These calculated values have been blurred a little, so none is exact.

With exchange and correlation described by approximate HSE06, the transition level below conduction band (-1/-2) for substitutional Ti on the Hf site (Ti_Hf) in o-HfO₂ (Pca2₁) is about 1.0 eV.
The short answer is that the approximate r2SCAN+rVV10 with HSE06 band edges electron barrier from the lower sheet into the upper for ZrSe2 on SnS2 is -0.21 eV.
Entry for interstitial Hf diffusion in β-Si₃N₄ (+2 charge state, unpaired electrons: 2): approximate r2SCAN migration barrier (along [0 0 1]) = about 0.74 eV.
The approximate r2SCAN prediction for the binding energy (positive if they attract) (Al_Hf(0) + Mg_Hf(+1) → Al_Hf–Mg_Hf(+1)) of an Al–Mg defect pair (Al_Hf–Mg_Hf) in HfZrO₄ (hafnium zirconium oxide) (Pc, modeled as an ordered alloy) (remark: the host may rearrange around Al_Hf–Mg_Hf(+1); a lower state of Al_Hf–Mg_Hf(+1) may be missing; the host may rearrange around Mg_Hf(+1); a lower state of Mg_Hf(+1) may be missing) is 0.8 eV.
We report the approximate HSE06 metastable transition level below conduction band (-3/-4) for a C–W defect pair (C_O–W_Hf) in HfZrO₄ (hafnium zirconium oxide) (Pc, modeled as an ordered alloy) (remark: some electrons of C_O–W_Hf(-4) may be the host's own) as about 0.1 eV.
Within the approximate HSE06 approximation, the energy relative to the main interface site (in place of Ge, in the first atomic layer of Ge) for interstitial Cu at the GaAs/Ge(110) interface (incorporated dose: 1.46x10^14 at/cm2) (remark: another sort of site lies lower) takes the value about -0.18 eV.
Estimated migration barrier (within the (0 0 1) plane) for interstitial Ar diffusion in 4H-SiC (neutral) (remark: At the highest saddle the closed shell isn't the lowest electronic state) (approximate r2SCAN): about 2.6 eV.
When Cu migration by the vacancy mechanism in Ag (Fm-3m, fcc, on Ag's site, paired with a vacancy of Ag) is treated with approximate r2SCAN, the solute-vacancy binding energy (positive if they attract) is about 0.0 eV.
With approximate r2SCAN+rVV10, the unrelaxed work of separation for the Ti₂CCl₂–1L MoS₂ interface is about 0.04 J/m².
Property: binding energy (positive if they attract) (Ge_Si(0) + S_C(+1) → Ge_Si–S_C(+1)); system: Ge on Si's site next to S on C's site in 4H-SiC (P63mc); approximate r2SCAN value: -0.1 eV.
This section concerns the Ti (0001)–1L PtSe₂ interface (remark: the sheet didn't stay whole), whose unrelaxed work of separation in approximate r2SCAN+rVV10 is 4.8 J/m².
For the shift of the band offsets (In0.5Al0.5As less InP) for B in place of Al or In at the interface of In0.5Al0.5As on InP(001) (1.43×10¹⁴ per cm²), the approximate r2SCAN value is about 0.0 eV.
According to approximate r2SCAN+rVV10 with HSE06 band edges, the valence offset (film less substrate) for a chalcopyrite-type ZnSnSb₂ (110)/cubic PbSe (110) junction equals about 0.71 eV.
Evaluating the energy relative to the main interface site (in place of Sb, in the first atomic layer of GaSb) for substitutional P on the Sb site at the InAs/GaSb(001) interface (incorporated dose: 1.33x10^14 at/cm2) with approximate HSE06 gives 0.04 eV.
We report the approximate HSE06 binding energy (positive if they attract) (between neutral defects) for an Al–F defect pair (Al_Si–Fᵢ) in 4H-SiC as 2.88 eV.
What does approximate r2SCAN give for the metastable transition level above valence band (+1/0) of S on O's site next to Y on Hf's site in monoclinic HfO2 (P21/c) (remark: a level of S_O–Y_Hf may be missing)? about 1.52 eV.
According to approximate r2SCAN, the free energy of segregation to grain boundaries for Pd with Zn in solid solution (900 K) equals about 0.02 eV.
As for interstitial Ru diffusion in polar orthorhombic HfO₂ (+2 charge state), the migration barrier (along [0 0 1]) with approximate r2SCAN comes out at about 3.36 eV.
